Wherever a method is named below, the value is a machine-learned estimate of what it would give, not a calculation or measurement. Some random noise has been added.

Method: ML-predicted HSE06; property: binding energy (cost of moving the two defects far apart, all species neutral); structure: a complex of an interstitial Pd atom and one Te atom in place of a host O atom at nearest-neighbour separation in wurtzite ZnO; value: -0.1 eV.
For the Li-on-Al substitution and an extra Pt atom between lattice sites on neighbouring sites in wurtzite AlN, we find the ML-predicted HSE06 binding energy (drop in energy from two distant neutral defects to one neutral pair) to be 6.5 eV.
Entry for Ag at an interstitial site directly beside substitutional H on the O site in CeO2 (Fm-3m): ML-predicted HSE06 neutral-pair binding energy (positive when the pair is more stable than its separate neutral parts) = 1.9 eV.
Evaluating the pair binding energy (energy of the isolated neutral defects minus that of the neutral pair) for α-Al2O3 containing an interstitial Mn atom and interstitial Ni as nearest neighbours with ML-predicted HSE06 gives 0.5 eV.
Using ML-predicted HSE06, we find that the defect-pair binding energy (all species neutral, positive for attraction) for a pair of adjacent defects in ZnTe (F-43m) comprising S at an interstitial site and P occupying one Te site is about 1.18 eV.
For reference, the ML-predicted HSE06 binding energy (neutral pair relative to its separate neutral parts, positive if bound) for an extra vanadium atom between lattice sites next to substitutional Mg on the In site in bixbyite In2O3 is about 3.45 eV.
In ML-predicted HSE06, the neutral-pair binding energy associated with Ag substituting for Ga with interstitial Au as its nearest neighbour in GaAs is 1.4 eV.
For a system consisting of the first-neighbour pair formed by La at a site normally held by Si and one Ga atom in place of a host Hf atom in hafnon, HfSiO4, the ML-predicted HSE06 pair binding strength (energy by which the neutral pair lies below its separate neutral constituents) is about 1.3 eV.
The pair binding energy (neutral charge states, negative if unbound) that ML-predicted HSE06 assigns to Si on the In sublattice with one P atom in place of a host O atom as its nearest neighbour in bixbyite In2O3 is 0.8 eV.
Within the ML-predicted HSE06 approximation, the neutral complex binding energy for an extra Ti atom between lattice sites paired with the Zn monovacancy at nearest-neighbour distance in crystalline InGaZnO4, with Ga and Zn ordered in rows takes the value about 8.4 eV.
Within the ML-predicted HSE06 approximation, the pairing energy (isolated neutral defects minus neutral pair, positive if bound) for substitutional vanadium on the Zr site as a nearest neighbour of an extra Na atom between lattice sites in monoclinic ZrO2 takes the value 1.61 eV.
The ML-predicted HSE06 pair binding energy (neutral charge states, negative if unbound) for the nearest-neighbour pair of a vacant As site and the Ni interstitial in zinc-blende GaAs is about 2.2 eV.
The ML-predicted HSE06 functional places the neutral-pair binding energy (positive when the pair is more stable than its separate neutral parts) for a pair of adjacent defects in 4H-SiC comprising Bi occupying one C site and one O atom in an interstitial position at 1.8 eV.
The ML-predicted HSE06 value of the binding energy for interstitial Ag paired with the Br_O substitutional defect at nearest-neighbour distance in cuprite Cu2O (remark: all defects neutral) is 0.96 eV.
Q: What is the ML-predicted HSE06 binding energy for Na substituting for Ga in the first coordination shell of one As atom in place of a host Sb atom in zinc-blende GaSb (remark: all defects neutral)? A: about 0.84 eV.
At the ML-predicted HSE06 level, the binding energy (neutral pair relative to its separate neutral parts, positive if bound) for an interstitial Cl atom as a nearest neighbour of a single Hf interstitial in orthorhombic Si2N2O is 5.17 eV.
Estimated pair binding energy (energy of the isolated neutral defects minus that of the neutral pair) for GeO2 (P3121) with Ti substituting for Ge sitting right next to the Ni-on-Ge substitution (ML-predicted HSE06): about 0.8 eV.
Checked the ML-predicted HSE06 neutral-pair binding energy (positive when the pair is more stable than its separate neutral parts) for one O atom in an interstitial position with an extra Sc atom between lattice sites as its nearest neighbour in ZnS and got about 5.2 eV.
